crystal & functional & remark & work of separation with slabs frozen at the interface geometry [J/m^2] \\
\hline
GaRu on amorphous ZrO2 with 4.5 O/nm² between them & ML-r²SCAN & a learned potential made the glass & 2.6 \\
a-HfO$_{2}$ with a WSi overlayer, with 4.5 interfacial O atoms per nm² & ML-r²SCAN & a learned potential made the glass & 2.9 \\